Estimated by a model fitted to DFT

Fe on Al's site next to Fe on Al's site in α-Al2O3 was studied in surrogate HSE06 (remark: shallow levels aren't counted), where its transition level above valence band (-2/-3) equals 7.8 eV.
The Se_C-Fe_i pair in 4H-SiC was studied in ML-predicted HSE06 (remark: shallow levels aren't counted), where its transition level above valence band (+2/+1) equals 2.26 eV.
Within estimated HSE06, Ca on Hf's site next to Cu on Hf's site in baddeleyite-type HfO2 (remark: shallow levels aren't counted) is found to have a 0/-1 level relative to the VBM of 0.83 eV.
A single Sc atom replacing Si with Zr at a site normally held by Si as its nearest neighbour in α-quartz SiO2 was studied in ML-estimated HSE06 (remark: shallow levels aren't counted), where its E(0/-1) − E_VBM equals 1.9 eV.
The 1NN complex of a single Ba atom replacing Si with P at a site normally held by Si in zircon-type HfSiO4 was studied in ML-estimated HSE06 (remark: shallow levels aren't counted), where its location of ε(-3/-5) above the valence band edge equals 7.07 eV.